Ti-Ni-Ga-In compound TiNiGaIn in No. 216 by ML-HSE06 hybrid DFT => predicted band gap 0.0 eV
Ce2O10Rh2SrTi3 in No. 6 by ML-HSE06 hybrid DFT => predicted band gap 0.5 eV
RaCd2Sb2 (radium cadmium antimonide) in No. 164 by ML-HSE06 hybrid DFT => predicted band gap 0.4 eV
AgZnBiTe3 (silver zinc bismuth telluride) in No. 8 by ML-HSEsol => predicted band gap 0.7 eV
BeF2 (beryllium fluoride) in No. 160 by ML-HSE06 hybrid DFT => predicted band gap 10.2 eV
RbBaNbO4 (rubidium barium niobium oxide) in No. 19 by ML-HSE06 hybrid DFT => predicted band gap 6.0 eV
Mg3VO4 (magnesium vanadium oxide) in No. 166 by ML-HSE06 hybrid DFT => predicted band gap 3.2 eV
Ca4MnSe5 (calcium manganese selenide) in No. 29 by ML-HSE06 hybrid DFT => predicted band gap 3.0 eV
CaKMnO6Ta in No. 8 by ML-evGW0 => predicted band gap 2.9 eV
As3La4SbSr12Te10 in No. 146 by ML-HSE06 hybrid DFT => predicted band gap 0.0 eV
BaMnAlInAu in I4/mmm by ML-HSE06 hybrid DFT => predicted band gap 0.0 eV
Eu5(BO3)3Cl in C2221 by ML-HSE06 hybrid DFT => predicted band gap 2.2 eV